These calculated values have been blurred a little, so none is exact

| formula | symmetry | case | functional | remark | result |
|---|---|---|---|---|---|
| monoclinic ZrO2 | P21/c | Si_Zr-Si_Zr pair | approximate HSE06 | - | transition level above valence band (+1/0) 0.32 eV |
| 3C-SiC | - | complex of a vacant Si site and a vacancy on the C sublattice at nearest-neighbour separation | approximate HSE06 | v_Si can rearrange into a lower defect | binding energy of the neutral pair 4.04 eV |
| rhombohedral LaAlO3 | - | V_La-H_i complex | approximate HSE06 | - | binding energy (positive if they attract) (Fermi level at mid-gap) 2.03 eV |
| monoclinic HfO2 | - | S occupying one O site and the Zr_Hf substitutional defect side by side | approximate HSE06 | - | binding energy of the 0 complex 0.01 eV |
| corundum (Al2O3) | - | Y on Al's site next to Y on Al's site | approximate HSE06 | - | defect-pair binding energy for Y_Al(0) + Y_Al(+1) → Y_Al–Y_Al(+1) 0.25 eV |
| bixbyite In2O3 | Ia-3 | N in place of one O atom paired with an In vacancy | approximate HSE06 | - | ε(+4/+2) referenced to the valence band edge 0.79 eV |
| c-BAs | - | Be on the B sublattice immediately neighbouring Be substituting for B | approximate HSE06 | - | neutral complex dissociation energy 0.6 eV |
| hexagonal La2O3 | - | H_i carrying total charge -1 | approximate r2SCAN | - | migration barrier (within the (0 0 1) plane) 1.3 eV |